Learned estimates of DFT results for materials that may not exist:

When amorphous Al₁₇.₄Si₁₇Hf₁.₈O₆₃.₈ is calculated with ML-DFT (r2SCAN) (remark: a learned potential made the glass), the static dielectric constant is 6.2. When the (100) surface of Na2Be7GeTe10 (P-421m) is calculated with ML-DFT (r2SCAN), the ionization potential is 5.1 eV. We ran ML-DFT (r2SCAN) on amorphous Mg53Hf45Al2 oxide (remark: a learned potential made the glass) and found that its static dielectric constant is 15. When amorphous In52Si34As14 oxide is calculated with ML-DFT (r2SCAN) (remark: a learned potential made the glass), the static dielectric constant is 10.